{"compound": "SbLaTe3", "space_group": "Pnma, #62", "method": "ML-r²SCAN+rVV10", "elastic shear modulus [GPa]": 19.1}